Calculated results with some random noise added

| crystal | case | theory | stabilization energy of the pair in B_Ge(-1) + v_Si(+1) + h⁺ → B_Ge–v_Si(+1) [eV] |
|---|---|---|---|
| SiGe, ordered as zinc blende (the real alloy is random) | complex of a B atom occupying a Ge site and a Si vacancy | approximate HSE06 | 0.15 |